Short answer: ML-estimated volume per atom of Al₂H₆Ru (space group Fm-3m, cubic) is 7.9 Å³. Correction: the ML-estimated average atomic volume of CaNi0.92Co0.08 is 23 Å³. The material of interest, BaSr₄Cu₂N₄, has an ML-estimated volume per atom of 21 Å^3. Keep in mind that the ML-estimated volume per atom of Ba₃CaPtO₆ [R-3c, rhombohedral] is 16.1 Å³/atom. NiZnRh₂ is characterized by an ML-estimated volume per atom of 12.29 Å³. In Mn₀.₃V₂.₇Sn, ML-estimated volume per atom is 15.72 Å³. K₂PtSe₂ possesses an ML-estimated volume per atom of 26.7 Å³. Sr2Mg6Se10As2S displays an ML-estimated volume per atom of 25 Å³.